A fitted model's guesses for real and hypothetical materials (not first-principles results):

Compound, Space group, Case, Theory, Remark, Result
CoNiSn4, P4/mmm, -, ML-DFT (PBEsol), -, shear modulus G 47 GPa
Rb2TeSeO, #9, -, ML-r2SCAN meta-GGA, -, clamped-ion permittivity ε∞ computed with the r2SCAN functional 4.6
NaAl(PO4)F, C2/c, -, ML-r2SCAN meta-GGA, without LO-TO splitting, top zone-centre optical mode 1120 cm⁻¹
V3LaSc4, #123, -, ML-r2SCAN meta-GGA, -, heat of formation 0.1 eV/atom
"amorphous silicon aluminum yttrium oxide (Al/(Si+Al+Y) = 0.15, Y/(Si+Al+Y) = 0.1)", -, -, an ML model of a learned potential, -, specific mass 2.5 g/cm^3
HoBeSbO, #186, -, ML-r2SCAN meta-GGA, -, mh* 0.31 m₀
Pd3GaAl9Sc2Sr3, #6, (210)-oriented surface, an ML model of the study of adsorption in HSE06+D4 (starting from r²SCAN+rVV10's structures), -, HSE06-D4 adsorption energy of CO -1.5 eV
"trigonal La2O3(0001) covered by cubic CeO2(111), coincidence cell 3", -, -, ML-r²SCAN+rVV10 with HSE06 band edges, -, valence band offset Ev(film) − Ev(substrate) -0.2 eV
VTi3N2, #63, "neutral nitrogen-site vacancy (v_N), N-rich limit", ML-r2SCAN meta-GGA, -, ΔEf 4.1 eV
double perovskite TaInSr2O6, -, (10-1)-oriented surface, ML-r2SCAN meta-GGA, -, γ_surf 1.4 J/m^2
CoNaF3, #167, (11-20)-oriented surface, ML-r²SCAN+U, -, γ_surf 0.6 J/m^2
In2SiHgPbSe7, #31, -, ML-r2SCAN meta-GGA, -, shear modulus G 13 GPa